Machine-learning estimates, not calculations

Crystal & Method & Remark & Ideal work of separation (W$_{sep}$) [J m⁻²] \\
\hline
Pnma Pt3Ge2(101) on Pnma Ni2Si(100) & estimated r²SCAN+rVV10 & - & 3 \\
YB$_2$(11$\bar{2}$0)/PbZrO$_3$(001) interface & estimated r²SCAN+rVV10 & this method failed a lab check: work of separation & 1.6 \\
P42/mnm CoGa3(001) on Fm-3m Au(100) & estimated r²SCAN+rVV10 & - & 2.6 \\
PrMg(111)/W$_5$Si$_3$(110) interface & estimated r²SCAN+rVV10 & - & 3 \\